AlZnInTe8S2 (P2/m) was studied in ML-G0W0 with spin-orbit coupling, where its predicted energy gap equals 0.95 eV.
Within ML-HSE06, ZrSnGe2Se6 (P23, #195) is found to have a predicted energy gap of 1.79 eV.
Ta12WO33 (Fmm2, #42) was studied in ML-HSE06, where its predicted energy gap equals 3.67 eV.
BaAs2O5 (Pmmn, #59) was studied in ML-HSE06, where its predicted energy gap equals 4.90 eV.